ML estimates for materials that may not exist:

Calculations on the (100) face of SnLu2Te (I4_1/amd, No. 141) with ML-DFT (r2SCAN) yield a vacuum work function of 3.91 eV.
Calculations on ordered Sr0.5Ca0.5As (P-62m, No. 189) with ML-r2SCAN+rVV10 yield a G of 29.4 GPa.
Calculations on amorphous As16S78Te6 with ML-r2SCAN+rVV10 (remark: a learned potential made the glass) yield a density of 2.69 g cm⁻³.
Calculations on iridium in nickel at 750 K with ML-DFT (r2SCAN) yield a grain boundary segregation free energy of -0.21 eV.
With ML-r2SCAN+U, we obtain for Ba4Si4O11 (P21) a compression modulus of 60 GPa.
Calculations on monolayer ZrNCl on Ta2Se with ML-r2SCAN+rVV10 yield a Wad (unrelaxed) of 0.31 J/m2.
Calculations on KZnZrF7 (Cc) with ML-DFT (r2SCAN) yield an E_form of -3.47 eV atom⁻¹.
With ML-DFT (r2SCAN), we obtain for the (01-12) surface of Ca2IrCu3 (R-3m) a surface formation energy of 1.12 J/m2.